Provenance: each value below was estimated by a machine-learned model emulating the named method, and none was calculated or measured. Some random noise has been added.

When the complex formed by carbon-site selenium and silicon-site strontium in 3C-silicon carbide (No. 216) is treated with surrogate HSE06, the binding energy E_b (neutral pair from neutral constituents, positive means attraction) is 2.9 eV.
Estimated E_bind (neutral pair from neutral constituents, > 0 is attractive) for the Ge(Al)–N(As) center in zinc blende AlAs (surrogate HSE06): 0.0 eV.
With exchange and correlation described by surrogate HSE06, the association energy (neutral defects, positive = bound) for the complex formed by a Co atom occupying a Si lattice site and a Mn atom occupying a Si lattice site in zinc-blende SiGe (an ordered alloy) is 0.28 eV.
This section concerns Sc₃RuC₄ on silicon(110) with substitutional antimony on the Si site at the interface (remark: an idealized interface), whose segregation energy (best interface site versus semiconductor bulk, negative values favour pile-up) in surrogate r2SCAN is -1.22 eV.
Surrogate HSE06 predicts the binding energy (positive if they attract) (between neutral defects) for a substitutional carbon dopant complexed with a substitutional copper dopant in germanium to be about 0.4 eV.
Surrogate HSE06 predicts the E_b (neutral defects, positive means attraction) for a copper interstitial next to a native oxygen interstitial (Cu_i–O_i) in A-lanthanum oxide to be 3.09 eV.
Going by surrogate r2SCAN, the work of separation (relaxed separated slabs minus the joined interface, per unit area, with the impurity on its preferred side) for the calcium(111)/N-terminated ε-Fe2N-type ditantalum nitride (112̄1) junction incorporating nitrogen at a dose of 4.9e14 cm^-2 (remark: not checked against measurements) should be 0.94 J/m2.
In surrogate r2SCAN+rVV10, the work of separation after relaxation associated with the rhodium(111)/Ta-terminated tantalum nitride (0001) (tungsten carbide type) junction incorporating 11.5 boron atoms per square nanometre (remark: this method has passed no lab check, and failed one on pairs that react) is about 6.1 J/m2.
Q: What is the surrogate HSE06 association energy (neutral pair from neutral constituents, positive means attraction) for the Li–Se complex (Li_Si–Se_Si) in silicon-I? A: 3.17 eV.
In the surrogate r2SCAN+rVV10 description of the osmium(0001)/anti-CdI2-type tantalum hemicarbide (011̄2) stack with 5.5 nitrogen atoms per square nanometre between the layers (remark: this method has passed no lab check, and failed one on pairs that react), the film-substrate work of separation (including relaxation, with the impurity remaining on the surface where it is more stable) is about 3.0 J/m2.
System: the tantalum(110)/alumina(100) (β-gallia type) stack with sulfur impurities at 7.7e14 cm⁻² between the layers (remark: this method failed a lab check: a work of adhesion's change between two substrates); functional: surrogate r2SCAN+rVV10; interfacial work of separation (both surfaces relaxed, impurity retained by the one that binds it more strongly): 0.47 J/m2.
The binding energy Eb (positive if bound) for neutral defects that surrogate HSE06 assigns to ruthenium substituting for silicon neighboring hafnium substituting for zirconium in zircon (ZrSiO4) is 0.3 eV.
The short answer is that the surrogate r2SCAN relaxed work of separation (impurity left on the energetically preferred surface) for iridium(111) on M′-fergusonite-type yttrium tantalate (010) with boron at a dose of 1.1e15 cm^-2 where the two meet (remark: not checked against measurements) is about 1.3 J/m2.
Here the impurity-modified work of separation for Hf-terminated aluminium diboride-type hafnium diboride (0001) coated with tin(100), with 4.9 atoms of nitrogen per square nanometre at the boundary (remark: this method has passed no lab check, and failed one on pairs that react) is given by surrogate r2SCAN+rVV10 as 1.69 J/m2.
Within the surrogate r2SCAN approximation, the bulk-to-interface transfer energy (dopant energy at the best interface site minus that in the semiconductor) for one ruthenium atom in an interstitial position in the interfacial region of Ta₃Sn/silicon(111) (remark: an idealized interface) takes the value about -2.59 eV.
Using surrogate HSE06, we find that the E_bind for neutral defects (positive if bound) for Na on Ge's site next to Ru on Ge's site in diamond-cubic Ge (Fd-3m) is about 1.6 eV.
In surrogate r2SCAN, the bulk-to-interface segregation energy associated with selenium occupying one Si site at the interface of silicon(111) with an overlayer of ZrCu₅ (remark: an idealized interface) is about -2.4 eV.
When an interstitial carbon atom bound to the vacancy-centred Al4V cluster in germanium (remark: all defects neutral) is treated with surrogate HSE06, the binding energy of the added interstitial is 5.6 eV.
